Estimated by a model fitted to DFT

LaMg2(100)/LaS(100) interface; surrogate r2SCAN+rVV10; work of separation: 1 J/m²